{"compound": "crystalline TaWN2 gate electrode on a-ZrO2, interfacial oxygen 7 nm⁻²", "method": "ML-r2SCAN", "remark": "a learned potential made the glass", "unrelaxed work of separation [J/m²]": 4.35}
{"compound": "BaTiO3/Ba0.5Pb0.5HfO3 on PbSnO3(001)", "method": "an ML model of a dielectric-dependent hybrid + spin-orbit coupling", "remark": "this method failed a lab check", "hole barrier from the first layer into the second [eV]": -0.17}
{"compound": "Ti3Ac2O9", "space_group": "P4/nmm, #129", "method": "ML-r2SCAN", "electron effective mass [m_e]": 0.88}
{"compound": "amorphous La55Al29As16 oxide", "method": "ML-r2SCAN", "remark": "a learned potential made the glass", "formation energy [eV/atom]": -3.27}
{"compound": "NbTiP", "space_group": "P-62m, #189", "method": "ML-r2SCAN", "predicted band gap [eV]": 0.00}
{"compound": "RuAl(110) bonded to Sr2TiO4(001)", "method": "ML-r2SCAN+rVV10 with HSE06 band edges", "electron barrier [eV]": 0.45}
{"compound": "a-(Ta2O5)0.798(Al2O3)0.125(WO3)0.077", "method": "ML-r2SCAN", "remark": "a learned potential made the glass", "static dielectric constant": 16.1}
{"compound": "Ta3LaO9", "space_group": "C2/m, #12", "system": "F_O", "method": "ML-r2SCAN with HSE06 band edges", "remark": "further charges may be stable", "transition level above valence band (+1/0) [eV]": 3.81}
{"compound": "Si0.875Ge0.125/Sn on Ge(110)", "method": "ML-HSE06 + spin-orbit coupling", "remark": "this method failed a lab check", "electron barrier from the first layer into the second [eV]": 0.18}
{"compound": "a-Ge43P30Te27 (at.%)", "method": "ML-r2SCAN+rVV10", "remark": "a learned potential made the glass", "density [g/cm³]": 4.80}
{"compound": "Ba2Sr5Cl7F7", "space_group": "Pmn21", "system": "Ba and Sr on each other's sites, charge: 0", "method": "ML-r2SCAN", "energy to exchange two nearby atoms [eV]": -0.09}
{"compound": "Sr2WC2", "space_group": "Pnma", "method": "ML-PBEsol", "bulk modulus [GPa]": 60}
{"compound": "In0.875Ga0.125As/In0.3125Al0.6875As0.875Sb0.125 on InP(001)", "method": "ML-HSE06 + spin-orbit coupling", "remark": "this method failed a lab check", "hole barrier from the first layer into the second [eV]": 0.26}
{"compound": "TiEr2O5(210)", "space_group": "Pnma, #62", "method": "ML-r2SCAN", "remark": "4f levels left out", "ionization potential [eV]": 6.47}
{"compound": "interface between ZrGe2 and AlP(001)", "method": "ML-r2SCAN", "interface energy [J/m²]": 0.41}
{"compound": "trigonal BaMg2P2(0001) covered by cubic MgAg(110)", "method": "ML-r2SCAN+rVV10 with HSE06 band edges", "remark": "this method failed a lab check", "electron barrier [eV]": 0.42}
{"compound": "Ir3RhSr2As4", "space_group": "Cmmm, #65", "method": "ML-r2SCAN", "bulk modulus [GPa]": 124}
{"compound": "Be3B2ClF12", "space_group": "C2", "method": "ML-r2SCAN", "electronic permittivity by r2SCAN": 1.89}
{"compound": "AgErCa2S4", "space_group": "P2/m, #10", "method": "ML-r2SCAN", "hole mass [m_e]": 0.78}
{"compound": "Zn3CuCa3", "space_group": "C2/m, #12", "method": "ML-r2SCAN", "plasma frequency [eV]": 3.72}
{"compound": "a-Si0.6Al0.4O0.863N0.625", "method": "ML-r2SCAN+rVV10", "remark": "a learned potential made the glass", "density [g/cm³]": 2.89}
{"compound": "two-layer Pb5S2I6 slab", "method": "ML-r2SCAN+rVV10", "remark": "this method failed a lab check", "work of separation [J/m²]": 0.220}
{"compound": "Cs3K4Te3Mo6S35", "space_group": "P-1", "method": "ML-r2SCAN+rVV10", "mean lattice thermal conductivity with one isotope of each element at 300 K by the Boltzmann equation in r2SCAN [W/(m K)]": 0.48}
{"compound": "RuFe4V5", "space_group": "Pmmm, #47", "method": "ML-r2SCAN", "plasma frequency [eV]": 4.27}
{"compound": "crystalline AuMo gate electrode on a-ZrO2, interfacial oxygen 2 nm⁻²", "method": "ML-r2SCAN", "remark": "a learned potential made the glass; this method failed a lab check", "effective work function [eV]": 4.58}
{"compound": "AuAg2Ge", "space_group": "Pmmn, #59", "method": "ML-r2SCAN", "bulk modulus [GPa]": 103}
{"compound": "GaCuZr4(310)", "space_group": "I422, #97", "method": "ML-r2SCAN", "work function [eV]": 3.81}
{"compound": "a-(MgO)0.587(SnO2)0.326(In2O3)0.087", "method": "ML-r2SCAN+rVV10", "remark": "a learned potential made the glass", "Young's modulus [GPa]": 127}
{"compound": "Al2V3O6", "space_group": "Fddd", "system": "at 300 K", "method": "ML-r2SCAN+U", "isotopically pure lattice thermal conductivity [W/(m K)]": 21.3}
{"compound": "WIrNi7Mg3", "space_group": "P-3m1, #164", "system": "Vac_Ni[0], Ni-rich growth conditions", "method": "ML-r2SCAN", "formation energy [eV]": 1.10}
{"compound": "single-layer α-In2Se3 (octahedral In down)/NiSi2(110)", "method": "ML-r2SCAN+rVV10", "unrelaxed work of separation [J/m²]": 0.71}
{"compound": "Ga2Pb2S5", "space_group": "Pbca, #61", "system": "Vac_S[0], S-rich growth conditions", "method": "ML-r2SCAN", "formation energy [eV]": 2.28}